Surrogate-model predictions for known or invented materials

C₄H₆CdO₂S₄ in C2/c was studied in ML-HSE06, where its electronic dielectric constant equals 3.4. Within ML-r2SCAN, Li₂NaPO₄ in Pmn2₁ is found to have an electronic dielectric constant of 2.4. Sr₂GeS₄ in Pnma was studied in ML-r2SCAN, where its r2SCAN-calculated ε_inf equals 4.1. Within ML-HSE06, LiSbTeO₆ in P3̄1c is found to have an electronic dielectric constant of 3.3. Ga₅Al₃As₈ (gallium aluminum arsenide) in P4̄ was studied in ML-r2SCAN and r2SCAN+rVV10, where its electronic dielectric constant equals 10. Within ML-HSE06, Li₂B₆H₆ in Fm3̄m is found to have an electronic dielectric constant of 3.0. Ge₂Te₃ in C2/c was studied in ML-HSE06, where its electronic dielectric constant equals 9. Within ML-HSE06, MgS₆F₂ in P1̄ is found to have an electronic dielectric constant of 3.7. Within ML-r2SCAN, Sn₄Ca₄As₅Br in P2₁ is found to have a r2SCAN-calculated ε_inf of 11. Li₆TaVS₈ (lithium tantalum vanadium sulfide) in R3c was studied in ML-r2SCAN, where its r2SCAN-calculated ε_inf equals 3.8. TlIn₂F₇ (thallium indium fluoride) in C2/m was studied in ML-r2SCAN, where its r2SCAN-calculated ε_inf equals 2.7. Ba3GeS5 in Pnma was studied in ML-r2SCAN and r2SCAN+rVV10, where its electronic dielectric constant equals 4.9. Within ML-r2SCAN, FrSbO₂ in Cmmm is found to have a r2SCAN-calculated ε_inf of 3.5. Within ML-r2SCAN, SrMg₂N₂ (strontium magnesium nitride) in I4/mcm is found to have a r2SCAN-calculated ε_inf of 5.3. BiNaGeS₄ in P4/nnc was studied in ML-r2SCAN and r2SCAN+rVV10, where its electronic dielectric constant equals 6.6. PoTeSe in P3m1 was studied in ML-r2SCAN, where its r2SCAN-calculated ε_inf equals 25. Within ML-r2SCAN, Co₂AsP₃ in P2₁ is found to have an electronic dielectric constant of 21. Within ML-r2SCAN, NaMg₂InSe₄ (sodium magnesium indium selenide) in I4̄2m is found to have a r2SCAN-calculated ε_inf of 4.6. Within ML-r2SCANh, K12Ti6Si6TeS29 in R-3m is found to have an electronic dielectric constant of 4.8. H₂₃C₂₃N₇ in P3₁12 was studied in ML-r2SCAN, where its electronic dielectric constant equals 2.8. Within ML-r2SCAN, arsenious oxide in P4̄n2 is found to have a r2SCAN-calculated ε_inf of 3.6. Within ML-HSE06, Mg3B2S6 in C2/c is found to have an electronic dielectric constant of 4.5. WBa₂O₂N₂ in R3m was studied in ML-r2SCAN, where its electronic dielectric constant equals 4.4. Within ML-r2SCAN+U and HSE06, NiCd₂AsO₆ in C2/c is found to have an electronic dielectric constant of 4.9.